- CaScCF (I4$_1$/a, No. 88): ML-DFT-r2SCAN vibrational free energy (1000 K) -249 meV/atom
- Fe$_2$ScAsS$_5$ (P2$_1$, No. 4): ML-r2SCAN+rVV10 magnetisation 0.001 T
- AgZn2InSe4 (I-42m): ML-DFT-r2SCAN total infrared intensity 1251 km/mol
- YWN$_3$ (C2/c, No. 15), vanadium on the Y site, in the growth that favours it most: ML-r2SCAN with HSE06 band edges (remark: further charges may be stable) formation energy with Fermi level at valence band top (charge +2) -1.02 eV